ML estimates for materials that may not exist

Pt(BrO3)2 (P21/c), Pt migration by the vacancy mechanism, charge: 2, path: the easiest by ML-HSE06 on a learned potential's paths -> diffusion barrier 2.35 eV
Ta0.9Nb0.1O2.14N0.24/AlGaAs2 by ML-r2SCAN with hybrid band edges (remark: a learned potential made the glass; this method failed a lab check) -> conduction-edge offset (Ta0.9Nb0.1O2.14N0.24 minus AlGaAs2) 0.15 eV
Pm-3m KMgF3(110) on R-3c ZnCO3(10-14) by ML-r2SCAN+rVV10 (remark: this method failed a lab check) -> work of interfacial separation 0.90 J/m^2
(211)-oriented cubic Mg4ZnGa surface (F-43m) by ML-r2SCAN -> surface energy 0.73 J/m^2
orthorhombic copper cadmium germanium selenide (Pmn21) by ML-r2SCAN -> bulk elastic modulus 63 GPa
(21-30)-oriented hexagonal Be4SiN4 surface (P63mc) by ML-RPBE -> E_ads(H) from RPBE -0.09 eV
amorphous Ca33Se43S24 by ML-r2SCAN+rVV10 (remark: a learned potential made the glass) -> tensile modulus 31.9 GPa
BiAl0.5Sc0.5O3–Sr0.5Ca0.5Zr0.5Hf0.5O3 heterointerface grown on LaScO3(001) by an ML model of a dielectric-dependent hybrid + spin-orbit coupling (remark: this method failed a lab check) -> hole barrier from BiAl0.5Sc0.5O3 into Sr0.5Ca0.5Zr0.5Hf0.5O3 1.13 eV